Machine-learning estimates, not calculations

Formula  Functional  Work of separation [J/m²]
Ni3Sn4 (20-1) (C2/m) on top of TaSi2 (0001) (P6422)  ML-predicted r²SCAN+rVV10  2.96
BaSiF6 (10-10) (R-3m) on top of ZrO2 (100) (Pca21)  ML-predicted r²SCAN+rVV10  0.59
SrAl4O7 (100) (C2/c) on top of AlO2H (100) (Pnma)  ML-predicted r²SCAN+rVV10  0.57
CoCr2O4 (100) (Fd-3m) on top of CuInSe2 (110) (I-42d)  ML-predicted r²SCAN+rVV10  1.48